Predictions of a model fitted to DFT for known or invented materials (not calculations):

ML-r2SCAN meta-GGA run on SrPd2ScGe (space group P4_2nm) finished: estimated electronic band gap = 0.00 eV